ML estimates for possibly hypothetical materials (not calculations)

Cs3NaH4 (I4/mmm, tetragonal) | ML-r2SCAN+rVV10 | hole effective mass 0.92 m0
K3ScBr6 (C2/c, monoclinic) | ML-r2SCAN+rVV10 | hole effective mass 6.8 m0